Estimates, from a fitted model

ML-estimated energy gap [eV]
CsNd0.98Sm0.02HgSe3: 2.42
Zn0.97Co0.03O: 3.34
TiCsSe2: 1.09
Rb2KErI6 [P21/c]: 3.69
Rb3SePO3: 3.96
Fe2PbS4: 0.72
La2MgGeS3O3: 3.07
hexagonal Sr3PN [P6_3/mmc]: 1.34